Estimated by a model fitted to DFT

wurtzite ZnO [P63mc], extra Ni atom between lattice sites and one Mg atom in place of a host Zn atom side by side
functional: ML-estimated HSE06
neutral-state association energy: 0.03 eV

cubic BN, Hf occupying one B site paired with a single B vacancy at nearest-neighbour distance
functional: ML-HSE06
remark: shallow levels aren't counted
position of the +1/0 level above the VBM: 1.01 eV

alpha-Al2O3 [R-3c], nearest-neighbour pair of one In atom in place of a host Al atom and one Ca atom in place of a host Al atom
functional: estimated HSE06
remark: shallow levels aren't counted
transition level below conduction band (+2/+1): 7.9 eV

HfSiO4 [I41/amd], complex of Na at a site normally held by Hf and an interstitial Cl atom at nearest-neighbour separation
functional: estimated HSE06
remark: shallow levels aren't counted
transition level above valence band (+2/+1): 0.19 eV

α-quartz SiO2 [P3221], complex of one Sr atom in place of a host Si atom and Nb at a site normally held by Si at nearest-neighbour separation
functional: estimated HSE06
remark: shallow levels aren't counted
thermodynamic -1/-2 level above the valence band: 6.36 eV

zinc-blende InP, substitutional tantalum on the indium sublattice beside hafnium substituting for indium
functional: ML-predicted HSE06
binding energy of the pair in charge state +3: -0.57 eV

4H-SiC, nearest-neighbour pair of an extra F atom between lattice sites and Au at a site normally held by C
functional: ML-HSE06
remark: shallow levels aren't counted
thermodynamic charge transition level (+2/+1) from the valence band: 0.48 eV

MgO [Fm-3m], Sn on interstitial sites carrying total charge 0, rock-salt
functional: ML-predicted HSE06
rate-limiting migration barrier: 0.85 eV

rutile SnO2 [P42/mnm], C on O's site next to La on Sn's site
functional: ML-HSE06
binding energy of the complex formed via C_O(+6) + La_Sn(-1) → C_O–La_Sn(+5): 3.68 eV

wurtzite GaN [P63mc], Cd substituting for Ga immediately neighbouring La occupying one Ga site
functional: ML-predicted HSE06
remark: shallow levels aren't counted
transition level for +1/0 relative to the VBM: 0.1 eV

β-Ga2O3, extra Cl atom between lattice sites next to interstitial K
functional: surrogate HSE06
remark: shallow levels aren't counted
E(+1/0) − E_VBM: 3.13 eV

silicon, Pd occupying one Si site with substitutional Ga on the Si site as its nearest neighbour
functional: ML-predicted HSE06
binding energy for E_F pinned at mid-gap: 0.59 eV

HfO2 [Pca21], Be on Hf's site next to Zr on Hf's site
functional: estimated HSE06
fixed-charge binding energy (q = -2): 0.12 eV

diamond-cubic germanium [Fd-3m], complex of a nitrogen interstitial and a vanadium interstitial
functional: ML-predicted HSE
binding energy of the complex (positive if bound) for neutral defects: 1.9 eV

bixbyite In2O3, Li on In's site next to interstitial F
functional: estimated HSE06
energy gain upon Li_In(-1) + F_i(-1) → Li_In–F_i(-2): 0.4 eV

wurtzite AlN, complex of one Be atom in place of a host Al atom and the La-on-Al substitution at nearest-neighbour separation
functional: surrogate HSE06
pair binding energy at total charge 0: 0.74 eV

rutile TiO2 [P42/mnm], complex of substitutional La on the Ti sublattice and Li in place of one Ti atom
functional: surrogate HSE06
remark: shallow levels aren't counted
position of the 0/-1 level above the VBM: 0.52 eV

monoclinic ZrO2 [P21/c], interstitial F next to interstitial Zr
functional: surrogate HSE06
binding energy (positive if they attract) (F_i(-1) + Zr_i(+2) → F_i–Zr_i(+1)): 0.83 eV

WC-type TaN, Sc_Ta-V_Ta pair
functional: surrogate r2SCAN
activation energy for migration: 3.73 eV

rutile GeO2, La-on-Ge substitution in the first coordination shell of Ta substituting for Ge
functional: surrogate HSE06
fixed-charge binding energy for La_Ge(0) + Ta_Ge(+1) → La_Ge–Ta_Ge(+1): 0.41 eV

AlAs [F-43m], B migration by the interstitial mechanism, zinc-blende, charge +3
functional: estimated HSE06
migration barrier: 0.84 eV

bixbyite Sc2O3, complex of an Y_Sc substitution and interstitial fluorine
functional: estimated HSE06
remark: shallow levels aren't counted
+1/0 ionization level above the VBM: 0.62 eV

diamond (C), single Cl atom replacing C immediately neighbouring one Zn atom in place of a host C atom
functional: surrogate HSE06
remark: shallow levels aren't counted
transition level above valence band (0/-1): 3.33 eV

zinc-blende gallium monoarsenide, F interstitial next to the vanadium interstitial
functional: ML-predicted HSE06
binding energy (positive if they attract) (between neutral defects): 1.77 eV